| formula | theory | remark | result |
|---|---|---|---|
| film of a-Ba2Ga2O5 on silicon | ML-r²SCAN with hybrid band edges | a learned potential made the glass; this method failed a lab check | conduction band offset (Ba2Ga2O5 relative to Si) 0.84 eV |
| amorphous SmBO3 on GaN | ML-r²SCAN with hybrid band edges | a learned potential made the glass; this method failed a lab check; 4f levels left out | conduction band offset (SmBO3 relative to GaN) 2.58 eV |
| amorphous Al0.7La0.3O1.5 on GaN | ML-r²SCAN with hybrid band edges | a learned potential made the glass; this method failed a lab check | conduction band offset (Al0.7La0.3O1.5 relative to GaN) 2.28 eV |
| film of a-Mg0.7Zr0.3O0.95N0.24 on gallium nitride | ML-r²SCAN with hybrid band edges | a learned potential made the glass; this method failed a lab check | conduction band offset (Mg0.7Zr0.3O0.95N0.24 relative to GaN) 0.97 eV |
| film of a-Si0.8Y0.2O1.9 on indium phosphide | ML-r²SCAN with hybrid band edges | a learned potential made the glass; this method failed a lab check | conduction band offset (Si0.8Y0.2O1.9 relative to InP) 3.98 eV |
| film of a-Be0.9Ba0.1O0.86N0.1 on indium phosphide | ML-r²SCAN with hybrid band edges | a learned potential made the glass; this method failed a lab check | conduction band offset (Be0.9Ba0.1O0.86N0.1 relative to InP) 3.37 eV |
| film of a-ZrO2 on monolayer tungsten disulfide | ML-r²SCAN with hybrid band edges | a learned potential made the glass; this method failed a lab check | conduction band offset (ZrO2 relative to WS2) 1.41 eV |
| amorphous Zr0.8Al0.2O1.9 on InGaAs2 | ML-r²SCAN with hybrid band edges | a learned potential made the glass; this method failed a lab check | conduction band offset (Zr0.8Al0.2O1.9 relative to InGaAs2) 2.50 eV |
| film of a-Al0.6Si0.4O1.7 on InGaAs2 | ML-r²SCAN with hybrid band edges | a learned potential made the glass; this method failed a lab check | conduction band offset (Al0.6Si0.4O1.7 relative to InGaAs2) 3.92 eV |
| film of a-CdO on 4H-SiC | ML-r²SCAN with hybrid band edges | a learned potential made the glass; this method failed a lab check | conduction band offset (CdO relative to 4H-SiC) -1.85 eV |
| film of a-Al0.8B0.2O0.91N0.39 on 4H-SiC | ML-r²SCAN with hybrid band edges | a learned potential made the glass; this method failed a lab check | conduction band offset (Al0.8B0.2O0.91N0.39 relative to 4H-SiC) 1.05 eV |
| film of a-Ta0.9Al0.1O2.4 on monolayer molybdenum disulfide | ML-r²SCAN with hybrid band edges | a learned potential made the glass; this method failed a lab check | conduction band offset (Ta0.9Al0.1O2.4 relative to MoS2) 1.15 eV |